Estimated by a model fitted to DFT

crystal & functional & remark & work of separation W$_{sep}$ [J/m^2] \\
\hline
tetragonal TiSb$_{2}$(110)/tetragonal MnPd(001) junction & estimated r2SCAN+rVV10 & - & 2.69 \\
Fm-3m Cu(100) on Cmc21 SrBi2Ta2O9(100) & estimated r2SCAN+rVV10 & this method failed a lab check: work of separation & 1.27 \\